According to ML-DFT (r2SCAN), SrTeO4 in C2/m has a shear modulus of 33 GPa. According to ML-r²SCAN+rVV10, C4H10N2O10Zn in C2/c has a predicted bandgap energy of 3.9 eV. At the ML-r²SCAN+U level, Ba6BiFe(BO3)6 in R-3 shows a K0 of 79 GPa. According to ML-r²SCAN+rVV10, Mg2Mn2TeS3 in Pmmm has a shear modulus of 36 GPa. According to ML-r²SCAN+rVV10 with HSE06 band edges, ML HfS2 supported on TiSe2 (remark: this method failed a lab check) has an n-type Schottky barrier height of 0.6 eV. According to ML-r²SCAN+rVV10, (Sc2O3)0.518(Ta2O5)0.237(HfO2)0.246 glass (remark: a learned potential made the glass) has a density of 6.2 g/cm³. According to ML-r²SCAN with HSE06's shift, amorphous Hf43Zn15Sb7Te35 (remark: a learned potential made the glass; this method failed a lab check) has a predicted Tauc bandgap Eg of 1.9 eV. At the ML-DFT (r2SCAN) level, the (100) Ca2MnCu surface in P21/m shows a WF of 2.7 eV. According to ML-hybrid DFT (HSE06), Y2Ga3Al3(BO3)8 in P1 has a heat of formation of -2.7 eV/atom. At the ML-r²SCAN with HSE06 band edges level, CuAl on Si(001) (remark: this method failed a lab check) shows an n-type Schottky barrier height of 0.5 eV. According to ML-r²SCAN+rVV10 with HSE06 band edges, a C15 LuIr2(110) contact to orthorhombic LaInO3(110) (remark: this method failed a lab check) has an n-type Schottky barrier height of 1.3 eV. According to ML-DFT (r2SCAN), MgRu2Ir3 in P4mm has a K0 of 263 GPa.